# Output of a DFT surrogate

ML-DFT (r2SCAN) run on LaRh (P-6m2, #187) finished: unscreened Drude plasma frequency ħω_p = 3.11 eV
ML-DFT (r2SCAN) run on BiPt4Ge (P2, #3) finished: unscreened Drude plasma frequency ħω_p = 3.48 eV
ML-DFT (r2SCAN) run on PdPt3Ga2 (Pmc21) finished: unscreened Drude plasma frequency ħω_p = 3.97 eV
ML-DFT (r2SCAN) run on Mo4ScGeC2 (P-6m2) finished: unscreened Drude plasma frequency ħω_p = 4.26 eV